# Approximate values from a learned model for real and hypothetical materials (not first-principles results)

Compound & Theory & Remark & Static dielectric constant \\
\hline
amorphous In84Nb16 oxide & ML-DFT (r2SCAN) & a learned potential made the glass & 18.5 \\
amorphous B41Si29Hf17Ta13 oxide & ML-DFT (r2SCAN) & a learned potential made the glass & 6.58 \\
amorphous Si$_{14.1}$B$_{11.5}$Al$_{11.5}$O$_{62.8}$ & ML-DFT (r2SCAN) & a learned potential made the glass & 4.59 \\
amorphous Ti$_{20.3}$Hf$_{10.5}$Al$_{3}$O$_{66.2}$ & ML-DFT (r2SCAN) & a learned potential made the glass & 23.6 \\
amorphous Zr$_{29.1}$Nb$_{4.7}$O$_{58.2}$N$_{7.9}$ & ML-DFT (r2SCAN) & a learned potential made the glass & 25.9 \\
amorphous Ta65Zr35 oxide & ML-DFT (r2SCAN) & a learned potential made the glass & 20.3 \\
amorphous Zr$_{17.7}$Hf$_{9.7}$Si$_{5}$Ti$_{1}$O$_{66.7}$ & ML-DFT (r2SCAN) & a learned potential made the glass & 18.5 \\
amorphous Si68Mg26Zr6 oxynitride with 9% N & ML-DFT (r2SCAN) & a learned potential made the glass & 6.57 \\
amorphous SiC$_{0.458}$N$_{0.237}$ (3.434 g/cc) & ML-DFT (r2SCAN) & a learned potential made the glass & 15.0 \\
amorphous GeN:H (48 at.% Ge, 5 at.% N and 47 at.% H, 2.093 g/cc) & ML-DFT (r2SCAN) & a learned potential made the glass & 14.5 \\
amorphous Si$_{24.3}$Hf$_{9}$O$_{66.7}$ & ML-DFT (r2SCAN) & a learned potential made the glass & 6.01 \\
amorphous SiCN:H (43 at.% Si, 27 at.% C, 13 at.% N and 17 at.% H, 2.603 g/cc) & ML-DFT (r2SCAN) & a learned potential made the glass & 9.6 \\
amorphous IZO (Zn:In = 90:10) & ML-DFT (r2SCAN) & a learned potential made the glass & 12.6 \\
amorphous Ta$_{17.6}$Zr$_{8.8}$Si$_{4}$O$_{69.6}$ & ML-DFT (r2SCAN) & a learned potential made the glass & 16.7 \\
amorphous Hf$_{26.3}$Si$_{7}$O$_{66.7}$ & ML-DFT (r2SCAN) & a learned potential made the glass & 14.9 \\
amorphous Lu$_{21.5}$Mg$_{14.6}$Al$_{6.9}$O$_{57.1}$ & ML-DFT (r2SCAN) & a learned potential made the glass & 12.9 \\
amorphous Si$_{19.2}$La$_{17}$O$_{63.8}$ & ML-DFT (r2SCAN) & a learned potential made the glass & 13.3 \\
amorphous silicon-oxygen (95 at.% Si and 5 at.% O, 2.232 g/cc) & ML-DFT (r2SCAN) & a learned potential made the glass & 15.3 \\
amorphous Si$_{21.2}$P$_{5.1}$La$_{3.7}$B$_{3.7}$O$_{66.3}$ & ML-DFT (r2SCAN) & a learned potential made the glass & 5.41 \\
amorphous Sc$_{20.6}$Ti$_{16.2}$O$_{63.2}$ & ML-DFT (r2SCAN) & a learned potential made the glass & 24.8 \\
amorphous Ge36Se49Te15 & ML-DFT (r2SCAN) & a learned potential made the glass & 12.6 \\
amorphous P$_{24.5}$Al$_{5.7}$O$_{69.8}$ & ML-DFT (r2SCAN) & a learned potential made the glass & 4.57 \\
amorphous P$_{25.8}$In$_{3.9}$O$_{70.3}$ & ML-DFT (r2SCAN) & a learned potential made the glass & 5.73 \\
amorphous Ti58La39Ta3 oxide & ML-DFT (r2SCAN) & a learned potential made the glass & 26.0 \\
amorphous In$_{31.1}$Sn$_{5.8}$Al$_{1.9}$O$_{61.2}$ & ML-DFT (r2SCAN) & a learned potential made the glass & 15.7 \\
amorphous Mo63Si24N13 oxide & ML-DFT (r2SCAN) & a learned potential made the glass & 9.6 \\
amorphous P52Si48 oxide & ML-DFT (r2SCAN) & a learned potential made the glass & 4.41 \\
amorphous Al66La21Si13 oxynitride with 50% N & ML-DFT (r2SCAN) & a learned potential made the glass & 13.6 \\
amorphous germanium-arsenic-antimony-selenium (2 at.% Ge, 28 at.% As, 4 at.% Sb and 66 at.% Se) & ML-DFT (r2SCAN) & a learned potential made the glass & 11.6 \\
amorphous Zr$_{28.1}$Mg$_{7.9}$O$_{64}$ & ML-DFT (r2SCAN) & a learned potential made the glass & 21.9 \\
amorphous P$_{14.8}$Si$_{9.6}$Sc$_{7.7}$O$_{67.8}$ & ML-DFT (r2SCAN) & a learned potential made the glass & 5.98 \\
amorphous Ga49As23Zn23Sn5 oxide & ML-DFT (r2SCAN) & a learned potential made the glass & 11.2 \\